Values estimated by a neural network for materials that may not exist (not calculations).

Crystal, Theory, Remark, Result
"a-Y–Mg–O–N (27.4 at.% Y, 18.3 at.% Mg, 44 at.% O and 10.3 at.% N)", ML-r2SCAN with HSE06's shift, a learned potential made the glass; this method failed a lab check, predicted Tauc band gap 3.5 eV
F-43m BN(110) on R-3m TlBiS2(01-12), ML-r2SCAN+rVV10 with HSE06 band edges, -, ΔE_v (BN relative to TlBiS2) -2.2 eV